Properties predicted by machine learning (not calculations).

We ran ML-r2SCAN+rVV10 on 1L SnS on a RhTe2 electrode and found that its unrelaxed interfacial cleavage energy is 0.40 J m⁻².
When 1L MoSi2N4 on a Cu(100) electrode is calculated with ML-r2SCAN+rVV10, the unrelaxed interfacial cleavage energy is 0.50 J m⁻².
We ran ML-r2SCAN+rVV10 on monolayer MoSi2N4 on Sn(100) and found that its unrelaxed interfacial cleavage energy is 0.32 J m⁻².
We ran ML-r2SCAN+rVV10 on 1L BiOBr on a ZrSiTe electrode and found that its unrelaxed interfacial cleavage energy is 0.21 J m⁻².